crystal & space group & case & functional & remark & result \\
\hline
Y40Ga10Pd3Pt2 & C2/m & - & ML-r2SCAN & - & bulk modulus 56 GPa \\
monoclinic Ta3Ir4Ti & C2/m, monoclinic & - & ML-LDA & - & shear elastic modulus 119 GPa \\
post-aragonite BaCO3 & - & Cl on the O site & ML-HSE06 & further charges may be stable & trap level Et − Ev (−/0) 3.83 eV \\
monoclinic AgSc(TiO3)2 & C2/c, monoclinic & - & ML-HSE06 & - & clamped-ion dielectric permittivity ε(∞) 4.02 \\